Sn5Se4O12Cl2 [P-1, #2] | ML-HSE06 hybrid DFT | predicted band gap 3.59 eV
Ba2AuGa4Al3 [P-4m2] | ML-r2SCAN meta-GGA | plasma frequency 4.13 eV
amorphous SiO2/HfO2 with an oxide layer of 50% Lu and 50% Pm | ML-r2SCAN meta-GGA (remark: a learned potential made the glass; this method failed a lab check; the HfO2 is largely crystalline) | threshold shift -0.399 V
Pm-3m VRh3(110) on Fm-3m Cu(100), fit 3 | ML-r²SCAN+rVV10 (remark: this method failed a lab check) | work of separation 3.74 J/m²
Ag2Pd5La5 [C2/m, #12] | ML-r2SCAN meta-GGA | shear modulus 17.1 GPa
melt-quenched amorphous O84H16 (at.%, 2.298 g/cc) | ML-r²SCAN+rVV10 (remark: a learned potential made the glass) | formation energy -0.61 eV/atom
Rh15Te16 [P2/m, #10] | ML-r2SCAN meta-GGA | formation energy -0.37 eV per atom
Hf2B2O7 [Pnma, #62], hydrogen in an interstitial position | an ML model of the study of a defect (r²SCAN, against HSE06's band edges, with one trapped carrier's self-interaction removed) (remark: further charges may be stable) | defect's formation energy in mid-gap, under the growth that favours it 1.22 eV
U2AcCs3O9 [P-3m1, #164] | ML-r2SCAN meta-GGA | predicted band gap 2.09 eV
ScGa2O4 [C2/m, #12], (10-1) face | ML-r2SCAN meta-GGA | surface energy 0.81 J/m²
Ta2SrH6 [Fd-3m, #227] | ML-r2SCAN meta-GGA | predicted band gap 0.00 eV
GaS [R-3m, #166], sulfur-site phosphorus, in the growth that favours it most | ML-r²SCAN+rVV10 with HSE06 band edges (remark: further charges may be stable) | formation energy with Fermi level in mid gap 0.73 eV
melt-quenched amorphous (HfO2)0.611(Al2O3)0.201(La2O3)0.153(Ta2O5)0.035 | ML-r²SCAN+rVV10 (remark: a learned potential made the glass) | Young's modulus 122 GPa
YMg3Zn4 [P4/mmm] | ML-r2SCAN meta-GGA | predicted band gap 0.00 eV
Al3RuSc2 [P6_3/mmc, #194], (10-10) face | ML-r2SCAN meta-GGA | work function 3.52 eV
Cu2CdP [I4_1/amd, #141], neutral missing phosphorus atom, P-rich | ML-r2SCAN meta-GGA | formation energy 1.28 eV